Cs2NaPbF6 in Fm-3m
functional: ML-r2SCAN
bare conduction-electron plasma energy E_p: 1.30 eV